| Compound | Symmetry | Theory | Direct absorption onset at α = 10 μm⁻¹ [eV] |
|---|---|---|---|
| RbAgCO3 | Ibca | ML-r2SCAN shifted to the HSE06 gap | 5.14 |
| CsInPH | P63mc, No. 186 | ML-r2SCAN shifted to the HSE06 gap | 2.84 |
| Rb3Ba3V7O21 | Pnn2, No. 34 | ML-r2SCAN shifted to the HSE06 gap | 3.96 |
| Cs4Rb8SrCa3Br20 | Immm, No. 71 | ML-r2SCAN+rVV10 shifted to the HSE06 gap | 6.29 |
| La2H2ICl3 | P3m1, No. 156 | ML-r2SCAN shifted to the HSE06 gap + spin-orbit coupling | 4.53 |
| K2NaGaF6 | Fm-3m, No. 225 | ML-r2SCAN+U shifted to the HSE06 gap | 9.67 |
| GdICl2 | P21/m, No. 11 | ML-r2SCAN+rVV10 shifted to the HSE06 gap | 4.55 |
| C14H10Li2O6 | P21/c, No. 14 | ML-r2SCAN+rVV10 shifted to the HSE06 gap | 3.21 |